Pu3Na3SbS8 [#71]
functional: ML-r2SCAN+rVV10
enthalpy of formation: -1.60 eV atom⁻¹

CrHfBaSe4S2 [#61]
functional: ML-r2SCAN
enthalpy of formation: -1.37 eV atom⁻¹